Estimates, from a fitted model

ML-estimated band gap [eV]:
BiSF, 1.7
RbSn₀.₅₆Te₀.₄₄Br₃, 1.7
GeSbRhS₅, 1.4
Rb₃Yb₃Si₂C₃O₂₁, 3.5
La₂SnSe₅, 0.77
PrTlB₂S₅, 2.4
Sr2NbIn0.66Pr0.34O6 [P21/c], 3.6
YAsS2O8, 5.4
Sr₂Ge₀.₂₂Si₀.₇₈, 1.0
Ir₀.₁₁₆Ge₀.₄₆₄Rh₀.₃₆Se₂ [Pa3̄], 0.9
Cu₀.₂Co₀.₈F₃, 2.5
Na₃Y₂P₃O₁₂, 6.9
Cs₂H₃CS₄F, 4.1
LiNb₀.₁₁P₀.₈₉O₃, 4.1
Ca₃Sb₂Br₂F₂₂, 4.6
RbHg2Br5, 3.0
Pb₃MgNb₁.₉₈Ta₀.₀₂O₉, 3.5
AlInTeBr₄, 2.9
CsCdInS₃, 2.9
Sr0.97Ba0.03TiO3 [Pm-3m], 3.2
CsIn(BrO₃)₄, 4.8
Sm₂Zr₉N₄O₁₅, 3.5
CoAg4F5, 2.6
Ca₃Ta₃N₇, 1.5
Ca₀.₇K₀.₃BiO₃, 2.2
ZnTeSe₁.₉S₀.₁ [Pm], 1.3
PCu₆BrO₅, 2.5
TlO, 1.4
Ba2BeSe3 [Pnma], 3.1
Cu₁.₈₂Ag₀.₁₈ZnSnSe₄, 1.0
Sr₂Se₅Br₂, 1.8
Mg3NdSb3, 0.54